Estimates for ideal, clean interfaces

At the ML-predicted r2SCAN+rVV10 level, the Sc$_{2}$C(0001)/Ta$_{5}$Si$_{3}$(110) interface shows a work of interfacial separation of 3 J m⁻².
According to ML-predicted r2SCAN+rVV10, the NbTe$_{4}$(110)/Ag(110) interface has a work of interfacial separation of 1 J m⁻².
According to ML-predicted r2SCAN+rVV10, the FeCo(110)/Co$_{2}$AlSi$_{2}$(01$\bar{1}$1) interface has a work of interfacial separation of 4 J m⁻².
According to ML-predicted r2SCAN+rVV10, the LaRh(010)/YSF(10$\bar{1}$0) interface (remark: this method failed a lab check: work of separation) has a work of interfacial separation of 1.1 J m⁻².
According to ML-predicted r2SCAN+rVV10, the ThNi$_{2}$(10$\bar{1}$1)/InSe(0001) (P6$_{3}$/mmc) interface (remark: this method failed a lab check: work of separation) has a work of interfacial separation of 1.1 J m⁻².
At the ML-predicted r2SCAN+rVV10 level, the Ca$_{2}$Ge(011)/YF$_{3}$(101) interface shows a work of interfacial separation of 0.9 J m⁻².
At the ML-predicted r2SCAN+rVV10 level, Pmc21 AlInN2(110) [wurtzite (10-10)] on P-3m1 SrZn2As2(10-11) shows a work of interfacial separation of 1.3 J m⁻².
At the ML-predicted r2SCAN+rVV10 level, the Nb$_{6}$C$_{5}$(021)/PtF$_{4}$(010) interface (remark: this method failed a lab check: work of separation) shows a work of interfacial separation of 4.6 J m⁻².
At the ML-predicted r2SCAN+rVV10 level, the Ru$_{2}$B$_{3}$(10$\bar{1}$2)/NaCl(100) interface (remark: this method failed a lab check: work of separation) shows a work of interfacial separation of 0.6 J m⁻².
According to ML-predicted r2SCAN+rVV10, the Pd$_{2}$B(110)/W$_{2}$C(101) interface has a work of interfacial separation of 4 J m⁻².
According to ML-predicted r2SCAN+rVV10, the YPd$_{3}$(111)/SrCl$_{2}$(111) interface (remark: this method failed a lab check: work of separation) has a work of interfacial separation of 0.6 J m⁻².
According to ML-predicted r2SCAN+rVV10, the Ru(0001)/Co$_{2}$MnGa(100) interface has a work of interfacial separation of 5.4 J m⁻².
According to ML-predicted r2SCAN+rVV10, I4/mcm CuAl2(101) on Fm-3m NiO(100) (remark: this method failed a lab check: work of separation) has a work of interfacial separation of 1.2 J m⁻².
At the ML-predicted r2SCAN+rVV10 level, the Ti$_{6}$O(10$\bar{1}$0)/Ti$_{3}$O(10$\bar{1}$0) interface shows a work of interfacial separation of 4.9 J m⁻².
At the ML-predicted r2SCAN+rVV10 level, P63/mmc NbSe2(0001) on Immm LiC(112) (remark: this method failed a lab check: work of separation) shows a work of interfacial separation of 0.4 J m⁻².
At the ML-predicted r2SCAN+rVV10 level, the cubic TaN(100)/ThTe(110) interface shows a work of interfacial separation of 1.8 J m⁻².
At the ML-predicted r2SCAN+rVV10 level, the In(101)/rhombohedral BaTiO$_{3}$(11$\bar{2}$0) interface (remark: this method failed a lab check: work of separation) shows a work of interfacial separation of 0.7 J m⁻².
At the ML-predicted r2SCAN+rVV10 level, the Zr$_{2}$Ni(110)/CrB$_{4}$(001) interface shows a work of interfacial separation of 5.1 J m⁻².
According to ML-predicted r2SCAN+rVV10, the AuSn$_{4}$(010)/ZrTe(11$\bar{2}$0) interface has a work of interfacial separation of 1.1 J m⁻².
According to ML-predicted r2SCAN+rVV10, Be(0001) deposited on B-terminated MoB$_{2}$(0001) (remark: this method has passed no lab check, and failed one on pairs that react) has a work of separation (WoS) of 2.9 J m⁻².
At the ML-predicted r2SCAN+rVV10 level, Fm-3m Al(110) on P43212 Cu2S(100) (remark: this method failed a lab check: work of separation) shows a work of interfacial separation of 1.3 J m⁻².
At the ML-predicted r2SCAN+rVV10 level, the Bi$_{2}$OS$_{2}$(001)/Ca$_{3}$WO$_{6}$(001) interface shows a work of interfacial separation of 1.1 J m⁻².
According to ML-predicted r2SCAN+rVV10, the ZrTe$_{2}$(0001)/hexagonal GaN(10$\bar{1}$0) interface (remark: this method failed a lab check: work of separation) has a work of interfacial separation of 0.4 J m⁻².
According to ML-predicted r2SCAN+rVV10, Ca(111) deposited on KBr(110) (remark: this method failed a lab check: a work of adhesion's change between two substrates) has a work of separation (WoS) of 0.4 J m⁻².